- hexagonal K3P(10-10) on tetragonal MoO3(001): ML-r²SCAN+rVV10 with HSE06 band edges valence band offset of K3P with respect to MoO3 1.56 eV
- F2HK (space group I4/mcm), O_F: ML-DFT-HSE06 (remark: further charges may be stable) trap level Et − Ev (+/0) 2.37 eV
- Ta3Ni on amorphous ZrO2: ML-DFT-r2SCAN (remark: a learned potential made the glass) work of separation with slabs frozen at the interface geometry 3.59 J/m^2
- ordered Cd0.5Mg0.5Te (space group Cm), Te_i, in the growth regime where the defect forms most readily: ML-r²SCAN+rVV10 with HSE06 band edges (remark: further charges may be stable) formation energy for EF in the middle of the band gap 1.64 eV
- Ca3Mg11 (space group Immm): ML-DFT-r2SCAN B0 32.4 GPa
- Ba3CaNi (space group Pm-3m): ML-DFT-r2SCAN B0 15.2 GPa
- crystalline W3PbN4 deposited on amorphous Al2O3: ML-DFT-r2SCAN (remark: a learned potential made the glass) work of separation with slabs frozen at the interface geometry 0.91 J/m^2
- Al9Au6InSr6Ti (space group R-3m): ML-DFT-r2SCAN E_f -0.59 eV atom⁻¹
- O8SrTa4 (101) (space group Pmm2): ML-DFT-r2SCAN work function Φ 3.26 eV
- In2Mg8SbSn (space group Pm-3): ML-DFT-r2SCAN B0 43.9 GPa
- amorphous Pb37Ga34Ge29 oxide: ML-DFT-r2SCAN (remark: a learned potential made the glass) static dielectric constant 13.6
- AgCdSr2 (space group Amm2), neutral V_Sr, at the Sr-rich extreme: ML-DFT-r2SCAN formation enthalpy 1.70 eV
- Au4Ni11Pd3Pt20Rh4 (001) (space group C2/m): ML-RPBE hydrogen adsorption energy calculated with the RPBE functional 0.03 eV
- Ca5Ge5Zn2 (space group Immm): ML-DFT-r2SCAN plasma frequency 2.62 eV
- a-SiO2/(Eu,Lu)Ox/a-HfO2 (interlayer with Eu:Lu = 50:50 and 10.9×10¹⁴ cations cm⁻²): ML-DFT-r2SCAN (remark: a learned potential made the glass; this method failed a lab check; the HfO2 is largely crystalline) ΔVt -0.353 V
- amorphous Co85Ga15 oxide: ML-r²SCAN+rVV10 (remark: a learned potential made the glass) modulus of elasticity 111 GPa
- hexagonal NbSe2(0001)/monoclinic Nb2O5(100) contact: ML-r²SCAN+rVV10 with HSE06 band edges (remark: this method failed a lab check) φBn 1.26 eV
- amorphous Nb2O5-Bi2O3-Al2O3 (molar ratio 79:14:7): ML-r²SCAN+rVV10 (remark: a learned potential made the glass) formation energy per atom (E_form) -2.72 eV atom⁻¹
- Cu3Ge2NiSn2Sr2 (space group R3m): ML-DFT-r2SCAN G 32.5 GPa
- cubic CdSe(110) covered by cubic VFeSb(110): ML-r²SCAN+rVV10 (remark: this method failed a lab check) interfacial work of separation 1.77 J/m^2
- bilayer of HfTeS: ML-r²SCAN+rVV10 (remark: this method failed a lab check) work of adhesion 0.278 J/m^2
- Br2CrH16N8O2 (010) (space group P-1), from the bulk band edges: ML-r²SCAN+rVV10 ionization potential (IP) 5.20 eV
- Hf2Ga on In2AsP(001): ML-DFT-r2SCAN energy per unit interface area -0.25 J/m^2
- Hg4LiMg3Pb8 (130) (space group Cm): ML-DFT-r2SCAN surface energy σ 0.36 J/m^2